Properties predicted by machine learning

[ML-PBEsol] monoclinic Ti4ON3 (space group P2/c, no. 13): phonon-limited resistivity at 300 K = 35 μΩ cm
[an ML model of the study of a defect (r2SCAN+rVV10, against HSE06's band edges)] cubic Cd7ZnTe8 (space group F-43m, no. 216), H in an interstitial position (remark: further charges may be stable): defect's formation energy in mid-gap, under the growth that favours it = 1.9 eV
[ML-r2SCAN+rVV10] monoclinic AlAs3S5Cl4 (space group P2_1/m, no. 11): mean electron mass = 3 m_e
[ML-r2SCAN+rVV10 with HSE06 band edges] P4/nmm BaZrN2(001) on P63mc PbI2(0001) [4H polytype]: valence offset (film less substrate) = 2.1 eV
[ML-r²SCAN] tetragonal Mg3In12Bi (space group P4/mmm, no. 123): phonon-limited resistivity at 300 K = 22 μΩ cm
[ML-r2SCAN+rVV10] Ni4GeP (space group Pnma): bulk modulus = 199 GPa
[ML-r2SCAN with HSE06 band edges] hexagonal Bi2Si3O9 (space group P6_3/m, no. 176), N substitutional on O, optimal growth conditions for forming the defect (remark: further charges may be stable): formation energy with Fermi level in mid gap = 3.0 eV
[ML-G0W0 with spin-orbit coupling] monoclinic Sn2SiTe6 (space group C2/c, no. 15): predicted band gap = 1.1 eV
[ML-r²SCAN] orthorhombic Ag2CdBi2Se5 (011) surface (space group C222_1, no. 20): surface energy = 0.3 J/m2
[ML-r2SCAN+rVV10 with HSE06 band edges] hexagonal AuSn (10-11)/monoclinic Lu2SiO5 (10-1) Schottky contact (remark: this method failed a lab check): electron barrier = 2.6 eV
[an ML model of a dielectric-dependent hybrid with spin–orbit coupling] BaSnO3–LaxBi1−xScO3 (x = 0.5) heterointerface on a (001) BiAl0.5Y0.5O3 substrate (remark: this method failed a lab check): hole barrier from the first layer into the second = -1.7 eV
[ML-r2SCAN+rVV10 with HSE06 band edges] CdSnP2 (space group I-42d), Li on Cd's site (remark: further charges may be stable): transition level above valence band (0/-1) = 0.0 eV
[ML-r2SCAN+rVV10] double-layer AcGeI (remark: this method failed a lab check): work of separation = 0.22 J/m²
[ML-r2SCAN with HSE06 band edges] tetragonal Cu2ZnSnSe4 (space group I-4, no. 82), H in an interstitial position (remark: further charges may be stable): transition level above valence band (+1/0) = 0.8 eV
[ML-r²SCAN] CoAl3 (space group P-6m2): mean linear thermal expansion at 300 K = 11 ppm/K
[ML-r²SCAN] Rb3Ca2PbF9 (space group P-3m1): energy of formation = -3.4 eV/atom